Values estimated by a neural network for real and hypothetical materials

[ML-r2SCAN] MoCu (P4/nmm), Cu and Mo on each other's sites, charge: 0: energy required to interchange two atoms on nearby lattice sites = 1.81 eV
[ML-r2SCAN] Ir₂GeSb (Pmc2₁), Ir–Ge exchange defect, charge: 0: energy required to interchange two atoms on nearby lattice sites = 2.67 eV
[ML-r2SCAN] Ti2CrOs3 (P-3m1), Cr and Ti on each other's sites, charge: 0: energy required to interchange two atoms on nearby lattice sites = 0.29 eV
[ML-r2SCAN] Ca₂Zr₂Ta₂WO₁₄ (P2₁/m), Ca–Ta exchange defect, charge: 0: energy required to interchange two atoms on nearby lattice sites = 2.66 eV
[ML-r2SCAN] Hf₄Co₄Si₇ (I4/mmm), Co–Si exchange defect, charge: 0: energy required to interchange two atoms on nearby lattice sites = 1.86 eV
[ML-r²SCAN+rVV10] CuBeTe2 (I-42d), Be and Cu on each other's sites, charge: 0: energy required to interchange two atoms on nearby lattice sites = 0.14 eV
[ML-r2SCAN] V₆IrSi (Pm-3), vanadium–iridium anti-site defect pair, charge: 0: energy required to interchange two atoms on nearby lattice sites = 0.45 eV
[ML-r2SCAN] Y7Mg7Ru3Au5 (Cmmm), Y and Mg on each other's sites, charge: 0: energy required to interchange two atoms on nearby lattice sites = 0.60 eV